| Formula | Symmetry | Theory | Estimated electronic band gap [eV] |
|---|---|---|---|
| lutetium tungstate | C2/c, monoclinic | ML-r²SCAN | 4.14 |
| Co3NiIr5Mn | Pm | ML-r²SCAN | 0.00 |
| LaMg9Rh3 | C2/m, monoclinic | ML-r²SCAN | 0.00 |
| CaAl12Si4O27 | P-3 | ML-r2SCAN+rVV10 | 6.48 |
| Mn2VTe4 | P-1, triclinic | ML-r²SCAN | 0.00 |
| Mg3Cr2S6 | P-31c, trigonal | ML-r2SCAN+rVV10 | 1.53 |
| LiCuGeS3 | P-1 | ML-r2SCAN+rVV10 | 1.13 |
| Sc10Mn3Al7Ir2 | Fd-3m, cubic | ML-r²SCAN | 0.00 |